None of the values below was calculated or measured; each is a machine-learned estimate of what the named method would yield. Some random noise has been added.

Estimated r²SCAN segregation energy (minimum dopant energy over interface sites minus its energy within the semiconductor) for an interface between TaGe2 and Ge(110) containing a single B atom replacing Ge (remark: an idealized interface): -0.21 eV.
When a single Li interstitial at the interface between CoSi2 and Ge(110) (remark: an idealized interface) is treated with estimated r²SCAN, the best-site segregation energy (interface minus semiconductor interior) is -1.0 eV.
Turning to one Be atom in place of a host Si atom at the interface between Ca and SiGe(110) (remark: an idealized interface), the estimated r²SCAN best-site segregation energy amounts to -0.86 eV.
For an interface between ZrZn and Ge(110) containing a single Sc interstitial (remark: an idealized interface), the segregation energy (dopant energy at the best interface site minus that inside the semiconductor) expected from estimated r²SCAN is -2.0 eV.
